Surrogate-model predictions

film of ErMg (100) [Pm-3m] on Sn (101) [I4_1/amd]; ML-estimated r2SCAN+rVV10; work of separation: 2.53 J m⁻²